Estimates, from a fitted model

# ML-estimated bulk modulus [GPa]; ML-estimated formation energy [eV/atom]; ML-estimated total thermal conductivity [W/(m K)]; ML-estimated volume per atom [Å³]
Li4Ge3O8: 65 -2.19 6.2 11.24
Mn2Ge0.94Sn0.06 (space group Pnma): 86 -0.17 5.4 13.97
Gd0.02Lu5Al4.98O17: 221 -3.69 6.2 10.17
Y3Sr6B4N11: 88 -1.35 3.17 15.89
LaFeBiO0.9F0.1: 77 -1.69 2.06 20.8
Y6GeN5: 145 -1.73 9.4 15.95
NiNa2F4: 59 -2.70 3.37 11.99
EuPt: 80 -1.02 14.3 24.3
Si2.94Ge0.06N4: 252 -1.21 45.6 10.56
VSr3H12O10: 47.2 -1.73 1.42 9.54
RuSn5La: 75 -0.47 8.3 24.4
TaFe8Ti3: 204 -0.24 13.7 12.85
Ba2CoAg2S2O2: 65 -1.54 1.28 18.77
InS2: 52 -0.58 2.35 22.3
GaCsGeO4: 44.9 -2.17 2.59 17.70
Al0.85Ga0.15PO4: 35.0 -2.92 3.09 12.94